Formula  Symmetry  System  Theory  Remark  Result
cubic Be4PoTe3  P-43m, no. 215  Be_Po + Po_Be antisite pair, charge: 0  ML-r²SCAN+rVV10  -  total energy change on exchanging the positions of two nearby atoms 6.9 eV
rhombohedral Bi2Th2Li4Te3  R-3m, no. 166  (0001) slab  ML-BEEF-vdW, on RPBE's structures  -  CO adsorption energy (BEEF-vdW) -0.4 eV
monoclinic Cd2Ti2K3Ge3Cl21  P21/m, no. 11  -  ML-r²SCAN+rVV10  -  hole mass 6 m₀
monoclinic WNiCaSrO6  Pc, no. 7  -  ML-r²SCAN+U  -  ΔEf -2.6 eV per atom
amorphous SiO2/HfO2 gate stack with 75% Li–25% Nd oxide dipole layer  -  -  ML-r²SCAN  a learned potential made the glass; this method failed a lab check; the HfO2 is largely crystalline  Vth change -0.80 V
LuNbO4  C2/c  Cl on O's site, in the growth that favours it most  ML-r²SCAN with HSE06 band edges  further charges may be stable  formation energy (EF = Eg/2) 1.4 eV
tetragonal Ni2ZrGe2  I4/mmm, no. 139  Ni_Ge + Ge_Ni antisite pair, charge: 0  ML-r²SCAN  -  total energy change on exchanging the positions of two nearby atoms 2.0 eV
orthorhombic Al5CoRh6  Cmmm, no. 65  -  ML-r²SCAN  -  K0 218 GPa
monoclinic Zn7Mg4O11  Cc, no. 9  -  ML-r²SCAN  -  elastic shear modulus 45 GPa
monoclinic Nb3Ta5N4  Pm, no. 6  neutral nitrogen-site vacancy (V_N), N-rich  ML-r²SCAN  -  formation enthalpy 3.1 eV
monoclinic CdRbBr2F  P21/m, no. 11  -  ML-r²SCAN+rVV10  -  conduction-band effective mass 0.4 m₀
KBr(001)–Pd(111) interface  -  -  ML-r²SCAN+rVV10 with HSE06 band edges  -  ΦBn 2.5 eV